| Formula | Symmetry | System | Method | Result |
|---|---|---|---|---|
| TlFeF4 | C2/c | (24-1) surface, from the bulk band edges | ML-HSE06 | ionization potential 7.83 eV |
| Nb<sub>5</sub>HfSi | P4/mmm | Nb<sub>i</sub> diffusion, path: the easiest | ML-r2SCAN on a learned potential's paths | migration barrier 0.26 eV |